tetragonal W2VPt [#123] by ML-r²SCAN -> E_coh per atom 6.7 eV/atom